We used a machine-learned model to estimate what the named method would give for every value below; these are not calculations or measurements. Some random noise has been added.

Result for Pt(001) bonded to zircon-type ZrSiO4(100) with 1.2e15 atoms/cm² of Al in between (remark: not checked against measurements), ML-r2SCAN level, relaxed separation work: about 1.34 J/m².
Going by ML-r2SCAN+rVV10, the relaxed work of adhesion for Cu(001) on TiSi-ended Ti5Si3(10-11) (Mn5Si3 structure) with a sheet density of 1.1e15 H atoms per cm² where the two meet (remark: this method has passed no lab check, and failed one on pairs that react) should be 2.2 J/m2.
[ML-r2SCAN] The relaxed film-substrate work of separation for W(110) on rhombohedral perovskite-type LaAlO3(10-14) with C at an areal density of 3.7 nm^-2 trapped beneath the film (remark: not checked against measurements) is 1.41 J/m2.
We report the ML-r2SCAN+rVV10 relaxed work of separation for Sn(100) on rock salt-type VN(001) with F at 3/4 monolayer coverage trapped beneath the film (remark: this method has passed no lab check, and failed one on pairs that react) as 1.24 J/m2.
What does ML-r2SCAN give for the relaxed separation work of the W(110)/WO2(111) (tugarinovite structure) junction incorporating Al at a coverage of 1/4 ML (remark: not checked against measurements)? about 1.8 J/m2.
The table lists the ML-r2SCAN+rVV10 work of adhesion (energy per area to part the interface into relaxed surfaces, leaving the impurity where the energy is lower) for the Pt(001)/LiTaO3(10-10) (lithium niobate structure) interface after the addition of 9.9 atoms/nm² of H (remark: this method failed a lab check: a work of adhesion's change between two substrates) as about 0.55 J/m2.
For Sn(100) on spinel-type ZnAl2O4(001) with B at an areal density of 9.2 nm^-2 where the two meet (remark: this method failed a lab check: a work of adhesion's change between two substrates), the ML-r2SCAN+rVV10 interfacial work of separation is 1.17 J/m2.
In ML-r2SCAN, the relaxed separation work associated with Cr(110) on La2O3(0001) (A-type sesquioxide structure) with S at a coverage of 0.83 ML between them (remark: not checked against measurements) is about 0.32 J/m².
The short answer is that the ML-r2SCAN+rVV10 relaxed work of separation (impurity left on the energetically preferred surface) for V(110) on LiTaO3(10-10) (lithium niobate structure) with a sheet density of 9.2e14 Mn atoms per cm² between them (remark: this method failed a lab check: a work of adhesion's change between two substrates) is about 1.92 J/m².
Property: relaxed separation work; system: Ru(0001) in contact with IrSi(011) (MnP structure) across an interface containing N impurities at 9.0e14 cm⁻² (remark: not checked against measurements); ML-r2SCAN value: 1.6 J/m2.
